According to ML-HSE06, the (101) surface of SbOF [P4/nmm] (from the bulk band edges) has an ionization energy of 6.19 eV.
At the ML-r²SCAN+rVV10 level, a (110)-oriented surface of cubic double perovskite Cs₂AgSbI₆ (from the bulk band edges) shows an ionization energy of 5.43 eV.